formula & space group & system & method & remark & result \\
\hline
Fm-3m Al(110) on Ia-3 Dy2O3(110) & - & - & ML-r²SCAN+rVV10 with HSE06 band edges & this method failed a lab check; 4f levels left out & electron barrier 1.01 eV \\
BaNi5 & P6/mmm & (10-11) surface & ML-r2SCAN & - & adsorption energy of H by r2SCAN -0.79 eV \\